At the ML-r2SCAN level, CsKYb₂Bi₂ [P4mm] shows an electron effective mass of 0.55 mₑ.
According to ML-r2SCAN, CuH₂₀C₂₂N₁₂ [P1̄] has an electron effective mass of 29 mₑ.
According to ML-r2SCAN, Ba7SrPt8Te8O48 [P312] has an electron effective mass of 3.4 mₑ.
At the ML-r2SCAN+rVV10 level, ScAlTe3 [I4cm] shows an electron effective mass of 0.71 mₑ.
According to ML-r2SCAN, BaYLuZrTiO₈ [R3̄m] has an electron effective mass of 1.81 mₑ.
At the ML-r2SCAN+U level, LiPbCrF₆ [P3̄1c] shows an electron effective mass of 5.4 mₑ.
According to ML-r2SCAN+rVV10, AgScSe2 [P212121] has an electron effective mass of 1.17 mₑ.
At the ML-r2SCAN+rVV10 level, Rb2BTeH5O8 [P21/c] shows an electron effective mass of 0.79 mₑ.
At the ML-r2SCAN+U level, Hf₂Zr₃TiMn₂GeO₁₈ [P4₂nm] shows an electron effective mass of 3.1 mₑ.
According to ML-r2SCAN, Y2ZnPtO6 [P21/c] has an electron effective mass of 1.90 mₑ.
At the ML-r2SCAN+rVV10 level, FrRbNa2GaCl7 [Pmn21] shows an electron effective mass of 0.60 mₑ.
At the ML-r2SCAN+rVV10 level, HoNbO₄ [C2/c] shows an electron effective mass of 1.88 mₑ.
According to ML-r2SCAN+U, Ca2MnSnO6 [P21/c] has an electron effective mass of 1.05 mₑ.
According to ML-r2SCAN+U, CaB₂MnO₆ [P2₁] has an electron effective mass of 5.2 mₑ.
At the ML-r2SCAN level, C₂₃H₃₂O₆ [P1] shows an electron effective mass of 11.9 mₑ.
At the ML-r2SCAN level, NaScSb₂S₇ [Cmce] shows an electron effective mass of 0.63 mₑ.
According to ML-r2SCAN+rVV10, InGaAl₂S₆ [C2/c] has an electron effective mass of 0.43 mₑ.
At the ML-r2SCAN+rVV10 level, Te₁₆H₁₄INO [Cc] shows an electron effective mass of 0.84 mₑ.
At the ML-r2SCAN+rVV10 level, H₄C₇NO₃F [R3] shows an electron effective mass of 6.4 mₑ.
According to ML-r2SCAN+rVV10, TlLaSeS [R3m] has an electron effective mass of 1.45 mₑ.
According to ML-r2SCAN+rVV10, C₄H₈Br₄Si [P4̄2₁c] has an electron effective mass of 1.46 mₑ.
At the ML-r2SCAN, without spin-orbit coupling, over all directions level, Tb₂GdSc₃O₉ [Pm] shows an electron effective mass of 4.8 mₑ.
According to ML-r2SCAN+U, CsK₂PuO₅ [Immm] has an electron effective mass of 6.1 mₑ.
According to ML-r2SCAN, RbLiNb₂O₄ [P3̄m1] has an electron effective mass of 1.65 mₑ.
According to ML-r2SCAN, ZnIn4Cu3F20 [P-1] has an electron effective mass of 17.8 mₑ.
At the ML-r2SCAN+rVV10 level, RbSb₂S₄ [P1̄] shows an electron effective mass of 0.57 mₑ.
At the ML-r2SCAN+rVV10 level, Mg₂ZnBeTe₄ [P4₂/m] shows an electron effective mass of 0.45 mₑ.
According to ML-r2SCAN+rVV10, C₁₈H₄₂Ga₂₀ [P1̄] has an electron effective mass of 1.08 mₑ.
According to ML-r2SCAN+rVV10, Bi₂ZrSnS₆ [Cmc2₁] has an electron effective mass of 0.69 mₑ.
At the ML-r2SCAN level, PrCr2O6(ClO3) [Pbcm] shows an electron effective mass of 7.3 mₑ.
According to ML-r2SCAN, Ba4Sb2O9 [P21/c] has an electron effective mass of 0.47 mₑ.
According to ML-r2SCAN+U, CaMo₂O₄ [Pmmn] has an electron effective mass of 1.37 mₑ.